Values estimated by a neural network (not simulated directly):

ML-r²SCAN+rVV10 run on glassy Zn-Si-La-O (cation ratio Zn:Si:La = 45:43:12) (remark: a learned potential made the glass) finished: gravimetric density = 4.18 g/cm³
ML-r²SCAN+rVV10 run on glassy tin-indium-germanium (43 at.% Sn, 16 at.% In and 41 at.% Ge) (remark: a learned potential made the glass) finished: gravimetric density = 6.13 g/cm³
ML-r²SCAN+rVV10 run on glassy HZO (Hf:Zr = 97:3) (remark: a learned potential made the glass) finished: gravimetric density = 9.43 g/cm³
ML-r²SCAN+rVV10 run on glassy Pb/Y-doped ZrO2 (16 cation % Pb and 4 cation % Y) (remark: a learned potential made the glass) finished: gravimetric density = 5.97 g/cm³
ML-r²SCAN+rVV10 run on glassy Ta-La-Ti-O (cation ratio Ta:La:Ti = 60:33:7) (remark: a learned potential made the glass) finished: gravimetric density = 7.18 g/cm³
ML-DFT-r2SCAN run on melt-quenched amorphous cobalt-scandium-boron (44 at.% Co, 43 at.% Sc and 13 at.% B) (remark: a learned potential made the glass) finished: gravimetric density = 5.13 g/cm³
ML-r²SCAN+rVV10 run on glassy Si22.2Ga11.5La7.4O31.2N27.7 (remark: a learned potential made the glass) finished: gravimetric density = 4.23 g/cm³
ML-r²SCAN+rVV10 run on glassy germanium-antimony-tellurium (20 at.% Ge, 32 at.% Sb and 48 at.% Te) (remark: a learned potential made the glass) finished: gravimetric density = 5.78 g/cm³